ML estimates for materials that may not exist

amorphous Sb52Ge31Se17 by ML-r²SCAN with HSE06's shift (remark: a learned potential made the glass; this method failed a lab check) => predicted optical band gap Eg from the Tauc plot 0.27 eV
melt-quenched amorphous Al2O3–B2O3–CaO–SiO2 (37.2 mol% Al2O3, 17.8 mol% B2O3, 31 mol% CaO, 14 mol% SiO2) by ML-r²SCAN with HSE06's shift (remark: a learned potential made the glass; this method failed a lab check) => predicted optical band gap Eg from the Tauc plot 6.25 eV